At the ML-r2SCAN level, Ni2PdB (Cmcm, No. 63) shows an electrical resistivity at 300 K of 11 μΩ·cm.